ML-r²SCAN with HSE06 band edges predicts that a film of Er5Ga3 on Ge (111) (remark: this method failed a lab check; 4f levels left out) has a Φ_Bn of 0.4 eV.

ML-r²SCAN with HSE06 band edges predicts that a film of WIr3 on Si (001) (remark: this method failed a lab check) has a Φ_Bn of 0.6 eV.